Surrogate-model predictions for real and hypothetical materials (not first-principles results):

crystal & symmetry & method & electron band mass [m_e] \\
\hline
Ag2 Bi1 In1 S4 & Pmn2$_1$ & ML-DFT-r2SCAN & 0.55 \\
K11 Li1 Mn4 O16 & I$\bar{4}$2m & ML-r²SCAN+U & 15.4 \\
Co3Sn(PO4)4 & Pm & ML-r²SCAN+U & 17.8 \\
Cu1 Li1 O2 Sr1 & Cm & ML-DFT-r2SCAN & 0.78 \\